P63/mmc Er(10-10) on Fm-3m Rb2PtCl6(111)
functional: ML-r2SCAN+rVV10 with HSE06 band edges
remark: this method failed a lab check; 4f levels left out
n-type SBH: 0.41 eV

a-Si₀.₇₅Mg₀.₁₇Ti₀.₀₈Ox
functional: ML-HSE06
remark: a learned potential made the glass
estimated bandgap energy with band tails included: 4.56 eV

SiLaON glass (20.8 at.% Si, 17.7 at.% La, 47.9 at.% O and 13.5 at.% N)
functional: ML-r2SCAN
remark: a learned potential made the glass
energy of formation per atom: -2.90 eV per atom

AlTa on amorphous HfSiO4 with 2 O/nm² between them
functional: ML-r2SCAN
remark: a learned potential made the glass; this method failed a lab check
EWF: 4.14 eV

body-centered cubic Mo, manganese dissolved at low concentration
functional: ML-r2SCAN
enthalpy of solution from the pure element: 0.24 eV

Ba₃AlP₃ (001) (space group Cmce, orthorhombic)
functional: ML-r2SCAN+rVV10
specific surface energy: 0.53 J m-2

amorphous Si48K32Na20 oxide
functional: ML-r2SCAN
remark: a learned potential made the glass
static k value: 6.28

Zr (space group P6₃/mmc, hexagonal), antimony dissolved at low concentration
functional: ML-r2SCAN
enthalpy of solution from the pure element: -1.50 eV

Sr2ZnO2Se (space group P4/mmm)
functional: ML-HSEsol
estimated Eg: 1.47 eV

GaAsP (P content 68.75%)/AlGaAs (Al content 43.75%), coherently strained to (001)-oriented GaAs
functional: ML-HSE06 with spin–orbit coupling
remark: this method failed a lab check
valence band offset of GaAs₀.₃₁₂₅P₀.₆₈₇₅ with respect to Al₀.₄₃₇₅Ga₀.₅₆₂₅As: 0.07 eV

non-crystalline Fe-Ga-Co-B (20 at.% Ga, 16 at.% Co and 8 at.% B, balance Fe)
functional: ML-r2SCAN
remark: a learned potential made the glass
density (d): 7.78 g/cm^3

Mo₃Ca/a-HfO₂, interfacial oxygen 2 nm⁻²
functional: ML-r2SCAN
remark: a learned potential made the glass
unrelaxed W_sep: 2.98 J m-2